ML estimates for real and hypothetical materials (not calculations)

Q: What does ML-r2SCAN give for a neutral barium-site vacancy in Ba₆Au₅ (space group Immm) (Ba-rich chemical potentials)?
A: The energy of formation is 1.32 eV.

Task: estimate the ML model of a dielectric-dependent hybrid + spin-orbit coupling result for β-AlGaO3/β-Al1.5Ga0.5O3 on β-Al0.5Ga1.5O3(010) (remark: this method failed a lab check).
Answer: CBO (β-Al₁.₅Ga₀.₅O₃ − β-AlGaO₃) 0.39 eV